Approximate values: calculated results with some random noise added.

Estimated Em in the (0 0 1) plane for Ca migration by the vacancy mechanism in ZnO (P63mc, wurtzite, on Zn's site, paired with a vacancy of Zn, charge -2) (approximate r²SCAN): about 1.15 eV.
The approximate r²SCAN result for the interface segregation energy E_seg with respect to bulk Si of interstitial O at the Ge/Si(111) interface (1.95×10¹⁴/cm²) is -0.1 eV.
The Eb for F_{O}^{•} + V_{Zr}^{×} → (F_{O}-V_{Zr})^{•} (> 0 is attractive) for the V_{Zr}–F_{O} pair in monoclinic zirconium oxide (#14) (remark: the host may rearrange around F_O–v_Zr(+1); F_O–v_Zr can rearrange into a lower defect; the host may rearrange around v_Zr(0); v_Zr can rearrange into a lower defect), according to approximate PBE0, is about 0.41 eV.
In approximate HSE, the Eb for F_{O}′ + La_{Hf}′ → (F_{O}-La_{Hf})′′ (> 0 is attractive) associated with the La_{Hf}–F_{O} pair in monoclinic hafnium zirconate (#7, alloy with ordered site occupancy) is about 0.39 eV.
Applied to interstitial Ga diffusion in orthorhombic yttrium trifluoride (3+ charge state), approximate r²SCAN gives the upper limit of the migration energy for three-dimensional diffusion as about 2.2 eV.
For reference, the approximate HSE06 + spin-orbit coupling change in n-type Schottky barrier height for Al-doped a-Ti0.50Si0.50/Si contact sample 1 (dopant on Si site 4, layer 3, coordination: 1 Ti + 4 Si) is about 0.4 eV.
As for vacancy-assisted diffusion of substitutional Zn on Al sites in aluminium nitride (4- charge state) (remark: The guest and the vacancy have formal charges of one sign, so they may repel, and be kept together only by the definition), the upper limit of the migration energy for three-dimensional diffusion with approximate r²SCAN comes out at 2.74 eV.
The approximate r²SCAN+rVV10 with HSE06 band edges data give the conduction band discontinuity ΔEc (positive if higher in the film) for the hexagonal MoSe2(0001)/rhombohedral MoS2(0001) heterojunction as -0.2 eV.
Within the approximate HSE approximation, the Eb for neutral pair from neutral constituents (> 0 is attractive) for the F_{i}–Mg_{In} pair in bixbyite indium sesquioxide (remark: Mg_In–F_i(0) can rearrange into a lower defect; Mg_In–F_i can rearrange into a lower defect; F_i can rearrange into a lower defect) takes the value about 0.67 eV.
We consider germanium incorporated on aluminum, gallium or indium sites at the interface between In0.5Al0.5As and the In0.5Ga0.5As(001) substrate (1.44×10¹⁴/cm²), for which the approximate r²SCAN impurity transfer energy from bulk In0.5Ga0.5As to bulk In0.5Al0.5As is 0.11 eV.
The approximate HSE prediction for the 3D migration barrier of interstitial H diffusion in zinc(II) oxide (1+ charge state) is 1.2 eV.
The entry for the N_{S}–Cl_{S} pair in molybdenite (molybdenum(IV) sulfide) (#194) records the approximate HSE Eb for neutral pair from neutral constituents (> 0 is attractive) as about 0.99 eV.
Method: approximate r²SCAN+rVV10 with HSE06 band edges; property: n-type Schottky barrier height; structure: cubic TaC(100)/cubic Lu2Ti2O7(100) (remark: this method failed a lab check: a barrier's change between two metals on one substrate); value: about 0.26 eV.
For Zn_Ge or Zn_Si at the Si0.5Ge0.5/Si(111) interface (1.95×10¹⁴/cm²) (remark: the alloy is an ordered stand-in), we find the approximate r²SCAN energy to move the dopant from the silicon interior to the Si0.5Ge0.5 interior to be about -0.43 eV.
